Estimates, from a fitted model

For Na2Sr0.7Mg0.3SnS4, the room-temperature ML-estimated band gap energy is 4.01 eV. Working with rubidium sodium tin iodide (Rb0.42Na0.58SnI3)? Remember its ML-estimated band gap is 2.01 electronvolts. The material of interest, lanthanum aluminum bismuth telluride (La4AlBiTe9), has an ML-estimated energy gap of 0.31 eV. The ML-estimated band gap of iron terbium oxide (Fe4Tb2O15) is 2.97 electronvolts at ambient temperature. Reminder to self: ML-estimated band gap energy of RbSc0.6CdIn2.4O6 = 3.0 eV. In the case of Na0.5GeIn0.14Pb1.61S4, the room-temperature ML-estimated band gap is 1.8 eV. Note that the room-temperature ML-estimated bandgap of CoSb2Te4 is 0.34 eV. At 300 K, AsBa2ScSe5 has an ML-estimated band gap of 0.86 eV.